Machine-learning estimates for possibly hypothetical materials:

Calculations on a film of NbS on InAlAs<sub>2</sub>(001) with ML-r2SCAN with HSE06 band edges (remark: this method failed a lab check) yield a barrier height Φ<sub>Bn</sub> of 0.6 eV.